We used a machine-learned model to estimate what the named method would give for every value below; these are not calculations or measurements. Some random noise has been added.

Going by surrogate HSE06, the pair dissociation energy (energy needed to split the neutral pair into isolated neutral defects) for a complex of substitutional Te on the O site and the Sr-on-Sn substitution at nearest-neighbour separation in SnO2 should be 3.48 eV.
The surrogate r2SCAN functional places the work of separation for the Hf(0001)/Mo-ended Mo3Si(110) (A15 structure) stack with 5.0 atoms of F per square nanometre between the layers (remark: not checked against measurements) at about 2.8 J/m2.
With the surrogate HSE06 functional, the defect-pair binding energy for Li at a site normally held by Ge with Sb at a site normally held by Ge as its nearest neighbour in germanium (remark: all defects neutral) works out to 1.81 eV.
In the case of an interface holding F at a dose of 2.2e14 cm^-2 between Ag(111) and Al2O3(0001) (corundum structure) (remark: not checked against measurements), the relaxed work of separation (impurity left on the energetically preferred surface) from surrogate r2SCAN is 0.51 J/m².
The value we adopt for the surrogate HSE06 pairing energy (isolated neutral defects minus neutral pair, positive if bound) of a complex of a single Fe atom replacing Mo and Br on the S sublattice at nearest-neighbour separation in MoS2 (P63/mmc) is 1.69 eV.
Modelling the dopant-decorated vacancy Sb4V in Ge after capturing one S atom in an interstitial position with surrogate HSE06, one finds that the interstitial detachment energy (cost of moving the added interstitial far from the cluster, all species neutral) is about 0.4 eV.
Estimated overall cluster binding energy (all species neutral, positive when more stable than the fully separated parts) for the vacancy-centred PZn2V cluster in Ge (Fd-3m) (surrogate HSE06): about 3.3 eV.
As for a complex of Co at an interstitial site and the Mn-on-La substitution at nearest-neighbour separation in La2O3 (P-3m1), the defect-pair binding energy (all species neutral, positive for attraction) with surrogate HSE06 comes out at 2.3 eV.
